| compound | symmetry | system | theory | remark | result |
|---|---|---|---|---|---|
| Bi2Nb2NdSr9O21 | P-6m2 | - | ML-r2SCAN | - | largest principal plasma frequency 0.7 eV |
| CuNiCaGe2 | I-4m2 | - | ML-r2SCAN | - | shear sound velocity 2.6 km s⁻¹ |
| Bi9V3Te4O6 | P2/m | - | ML-r²SCAN+rVV10 | - | elastic stiffness C33 49 GPa |
| Pt9VZr2 | Pna2_1 | - | ML-r2SCAN | - | reflectance trough wavelength 565 nm |
| InCs2RbBr4 | P2/m | - | ML-r²SCAN+rVV10 | - | predicted direct band gap 3.5 eV |
| AlGa4Co3CuNi4Ge3 | P4mm | - | ML-r2SCAN | - | maximum sphere-projected spin moment 0.9 μB |
| Co4Ca2Li3Te2O16 | Cm | - | ML-r²SCAN+U | - | energy separation to the next valence band of the same spin 0.11 eV |
| Mn3Cu9MoRu2O18 | Pna21 | - | ML-r²SCAN+U | - | ferromagnetic stabilization energy relative to the lowest competing magnetic order -54 meV per magnetic atom |
| Si2TePb3S6O24 | P2_1/m | - | ML-r²SCAN shifted to the HSE06 gap | - | predicted onset energy in excess of the band gap Eg 0.09 eV |
| AuMn3Pd2 | Cmmm | - | ML-r2SCAN | - | reflectance at 550 nm 56 % |
| Ca4Ti3GeN8 | R-3m | - | ML-r²SCAN shifted to the HSE06 gap | - | index of refraction at 589 nm 3.5 |
| GaMn4La5N10 | P3m1 | - | ML-r2SCAN | - | elastic modulus 161 GPa |
| In0.3125Ga0.6875As0.75Sb0.25/InP on AlAs(001) | - | - | ML-HSE06 + SOC | - | predicted bandgap of InP 1.4 eV |
| InAl3P4 | P-43m | P on In's site, in the growth that favours it most | ML-r²SCAN with HSE06 band edges | further charges may be stable | formation energy in the +2 charge state with the Fermi level at the valence band maximum -0.8 eV |
| InFeMgS4 | P4_122 | T/K = 300 | ML-r²SCAN+U | - | 50% thermal conductivity accumulation frequency 39 cm^-1 |
| Hf2GaBiS6 | P2_1/m | - | ML-r2SCAN | - | elastic stiffness C66 24 GPa |
| AgPO3 | C2/c | - | ML-r²SCAN + SOC | - | k-linear spin-splitting coefficient of the valence band 0.000 eV Å |
| Rh29RuIn35Zn8Hf | P31m | - | ML-r2SCAN | - | dip reflectance 43 % |
| GaAu3Sc2 | Pmm2 | - | ML-r2SCAN | - | ρλ 15 ×10⁻¹⁶ Ω m² |
| LiVO3 | R-3 | - | ML-HSE06 | - | predicted direct band gap 4.1 eV |
| TaPtCa4O | I4mm | - | ML-r²SCAN+rVV10 | - | density of states at the Fermi level 0.49 per eV per atom |
| Sc2In3Ga3O12 | P-1 | - | ML-PBE0, of the electrons alone, at long wavelengths | - | birefringence 0.03 |
| cubic TiIr3(100)/hexagonal LaGa2(0001) interface | - | - | ML-r²SCAN+rVV10 | - | work function of TiIr3 minus that of LaGa2 1.1 eV |
| YB12CP | Ima2 | - | ML-r²SCAN shifted to the HSE06 gap | - | νd 16 |